Estimates from a network trained on simulations for possibly hypothetical materials:

We ran ML-DFT (r2SCAN) on tetragonal Pt<sub>5</sub>CuGe in P4/mmm, No. 123 and found that its elastic tensor component C<sub>11</sub> is 290 GPa.